A machine-learned model estimated all of the following values to approximate the stated functional; they are not calculations or measurements. Some random noise has been added.

For interstitial O trapped by a dopant-vacancy complex of composition S4V in silicon, ML-estimated HSE06 gives the trapping energy (energy released when the neutral cluster binds one more neutral interstitial) as 0.86 eV.
Going by ML-estimated HSE06, the trap binding energy (last interstitial only, all species neutral, positive if trapped) for a cluster of two Sb substituted next to a vacancy in Ge (Fd-3m) with one Nb atom in an interstitial position attached should be 2.58 eV.
Here the cumulative binding energy for the B2C2V cluster in silicon (remark: all defects neutral) is given by ML-estimated HSE06 as about 2.3 eV.
Applied to a complex of interstitial F and substitutional Cu on the Ge site at nearest-neighbour separation in SiGe, ordered as zinc blende (the real alloy is random), ML-estimated HSE06 gives the association energy (energy released on pairing, with all species neutral) as 1.1 eV.
ML-estimated HSE06 predicts the interstitial trapping energy (energy before capture minus energy after, neutral charge states throughout) for the Co_i defect trapped by the vacancy-dopant cluster S2V in germanium to be about 2.9 eV.
If ML-estimated HSE06 is used for the Mn interstitial bound to a vacancy whose nearest neighbours include three In in germanium, the resulting trapping energy (energy released when the neutral cluster binds one more neutral interstitial) is 2.1 eV.
The ML-estimated HSE06 data give the complex binding energy (sum of the two neutral formation energies minus that of the neutral pair) for a single vanadium interstitial directly beside one Zr atom in place of a host Si atom in Si as 1.5 eV.
Applied to substitutional B on the Ge site and an extra Nb atom between lattice sites in adjacent positions in the SiGe (F-43m) lattice, ML-estimated HSE06 gives the pair binding energy (neutral charge states, negative if unbound) as about 0.9 eV.
Turning to substitutional Nb on the Ge site and the Re-on-Si substitution in adjacent positions in the SiGe (F-43m) lattice, the ML-estimated HSE06 pair dissociation energy (energy needed to split the neutral pair into isolated neutral defects) amounts to 2.30 eV.
The entry for substitutional Sn on the Si site adjacent to substitutional Be on the Ge site in SiGe (F-43m) records the ML-estimated HSE06 neutral binding energy (referenced to the two isolated neutral defects, positive if pairing is favoured) as about 0.5 eV.
The table lists the ML-estimated HSE06 binding energy (cost of moving the two defects far apart, all species neutral) for SiGe, ordered as zinc blende (the real alloy is random) with the Pt-on-Si substitution sitting right next to Al at an interstitial site as about 2.25 eV.
The ML-estimated HSE06 association energy (energy released on pairing, with all species neutral) for the Ru interstitial directly beside Fe at a site normally held by Ge in SiGe, ordered as zinc blende (the real alloy is random) is 1.79 eV.
At the ML-estimated HSE06 level, the pairwise binding energy for a defect pair in SiGe, ordered as zinc blende (the real alloy is random) with one W atom in place of a host Ge atom next to the Si vacancy (remark: all defects neutral) is about 2.07 eV.
The pair binding strength (energy by which the neutral pair lies below its separate neutral constituents) obtained with ML-estimated HSE06 for a single Be atom replacing Ge next to a single Pt interstitial in germanium is 1.7 eV.
Checked the ML-estimated HSE06 trapping energy (energy released when the neutral cluster binds one more neutral interstitial) for the Hf interstitial bound to a vacancy with three B on neighbouring lattice sites in germanium and got 5.4 eV.
